Al2SiSe (I-42d) by ML-r2SCAN → direction-averaged phonon thermal conductivity of the isotopically pure crystal at 300 K from the Boltzmann transport equation with r2SCAN 20.3 W/m-K